Estimated by a model fitted to DFT

CuTe (001) (Pmmn)/Zr<sub>5</sub>Si<sub>3</sub> (10-10) (P6<sub>3</sub>/mcm) interface by ML-r2SCAN+rVV10 => work of separation (WoS) 2.14 J/m^2
Pd (110) (Fm-3m)/Fe<sub>3</sub>O<sub>4</sub> (100) (Fd-3m) interface by ML-r2SCAN+rVV10 => work of separation (WoS) 2.67 J/m^2
Fm-3m Ag(110) on P63/mmc Ti3Al(20-21) by ML-r2SCAN+rVV10 => work of separation (WoS) 2.7 J/m^2
TiSb<sub>2</sub> (101) (I4/mcm)/Nb<sub>4</sub>N<sub>5</sub> (100) (I4/m) interface by ML-r2SCAN+rVV10 => work of separation (WoS) 1.86 J/m^2